These calculated values have been blurred a little, so none is exact

We ran approximate HSE06 on the La_Hf substitutional defect and the N-on-O substitution on neighbouring sites in m-HfO2 (remark: the host may rearrange around La_Hf–N_O(+3); La_Hf–N_O(+2) has rearranged away from the named sites; the host may rearrange around La_Hf–N_O(+2)) and found that its position of the +3/+2 level above the VBM is 1.65 eV.